# Neural-network predictions for known or invented materials

When RbLi2AgBr4 in Cmcm is calculated with ML-r²SCAN+rVV10 shifted to the HSE06 gap, the onset of direct absorption at 10 per μm is 5.28 eV.

When Ge5(TeS3)4Br2 in C2/c is calculated with ML-r²SCAN+U+rVV10 shifted to the HSE06 gap, the onset of direct absorption at 10 per μm is 2.58 eV.